About these data: all values are estimated by a machine-learned model of the named method and are neither calculated nor measured. Some random noise has been added.

The surrogate r²SCAN+rVV10 relaxed adhesion energy (work per area to split the interface, minimized over which surface keeps the impurity) for an overlayer of Sn (100) on LiNbO<sub>3</sub> (11-20) (lithium niobate structure) with a sheet density of 1.1e15 C atoms per cm² at the buried interface (remark: this method failed a lab check: a work of adhesion's change between two substrates) is 0.7 J m⁻².
Modelling the Ag (111)/TaN-terminated Ta<sub>2</sub>N (11-21) (ε-Fe2N structure) stack with Mg impurities at 8.8e14 cm⁻² between the layers (remark: this method has passed no lab check, and failed one on pairs that react) with surrogate r²SCAN+rVV10, one finds that the interfacial work of separation (both surfaces relaxed, impurity retained by the one that binds it more strongly) is 2.3 J m⁻².
The surrogate r²SCAN+rVV10 functional places the relaxed work of separation (cost per unit area of detaching the film, with the impurity on the more favourable face) for the Ag (111)-on-IrO<sub>2</sub> (100) (rutile structure) interface carrying an amount of F equivalent to 0.20 ML (remark: this method has passed no lab check, and failed one on pairs that react) at about 2.0 J m⁻².
For the pair binding energy for neutral pair from neutral constituents (positive = bound) for a Re-on-Ti substitution paired with a Ba-on-Ti substitution in rutile titanium(IV) oxide, the surrogate DFT-HSE06 value is 2.17 eV.
